- RbMg4Sb2P (P4/mmm): ML-r²SCAN+rVV10 hole mass (along c) 0.85 m_e
- YGaOS2 (P4/nmm): ML-r²SCAN+rVV10 hole mass (along c) 17.2 m_e
- GeSbO4 (P21/c): ML-r²SCAN+U hole mass (along c) 1.82 m_e
- CoS4(PO4)6 (R-3): ML-r²SCAN+U hole mass (along c) 10.3 m_e
- YHPo (P-6m2): ML-r²SCAN hole mass (along c) 1.07 m_e
- Fr3(HCl2)Cl2 (Pmmn): ML-r²SCAN+rVV10 hole mass (along c) 7.7 m_e
- FrZnNpSe3 (Immm): ML-r²SCAN+rVV10 hole mass (along c) 4.4 m_e
- Ca(NH2)2 (calcium amide) (I41/amd): ML-r²SCAN hole mass (along c) 2.71 m_e